Surrogate-model predictions for materials that may not exist (not simulated directly).

We ran ML-HSE06 on an Y-for-Ge substitution in GeO2 in P3221 (remark: further charges may be stable) and found that its (+/0) CTL above the VBM is 1.0 eV.
When amorphous Si<sub>19</sub>Nb<sub>5.8</sub>La<sub>5.4</sub>Al<sub>3.7</sub>O<sub>66.1</sub> is calculated with ML-r²SCAN+rVV10 (remark: a learned potential made the glass), the formation energy E_f is -3.1 eV/atom.
When melt-quenched amorphous Fe69P18Ta13 is calculated with ML-r²SCAN (remark: a learned potential made the glass; the modulus is about 15% above a fully relaxed glass's), the Young's modulus is 154 GPa.
When the (001) facet of Rh4CuGa5 in P4/mmm is calculated with ML-r²SCAN, the hydrogen adsorption energy calculated with the r²SCAN functional is -0.2 eV.